Estimates, from a fitted model

# ML-estimated resistivity [μΩ cm]; ML-estimated θ_D [K]
Mn3Ni: 76, 430
GdAl0.11Si1.89 (space group I41/amd): 70, 360
Y5MnCd3: 126, 230
Ni1.42Fe0.58As: 159, 300
PtZr2: 113, 200
Ga9Co2Ba (space group P6/mmm): 26.1, 310
Ga6Fe6Sm: 137, 380
PbHg2Y: 30.5, 140
Ta0.81Mo0.19: 21.4, 280
SrNi6Sn6: 41.1, 310
P2Pd5: 59, 230
GdPdP: 124, 280
Ru2EuN2: 144, 340
Ti2In8Te: 82, 190
NPbSr3: 473, 230
TiZn39Eu3: 35.6, 330
PtCd2Au: 8.0, 190
LuCoPO: 99, 360
Cu3Rb2Te4: 102, 160
Sc8S3: 115, 410
AgC6: 13.7, 430
Nb4Co7Ga6: 56, 420
MgZr2C: 46.9, 410
PbPd: 24.3, 170
Ti2.98Al0.964Si0.0526Ga0.0034: 103, 500
AlSc2: 74, 420
Ca0.3Yb0.7: 27.3, 130
Co2CuTe4: 141, 220
W2TmB2C: 53, 430
Ce3Co4Ge4: 72, 310
NbPrGe3 (space group P63/mmc): 102, 320
PtEu4: 133, 130